crystal & symmetry & method & estimated E_gap [eV] \\
\hline
Li6Cd5CoTeO12 & C2/c & ML-r2SCAN meta-GGA & 0.72 \\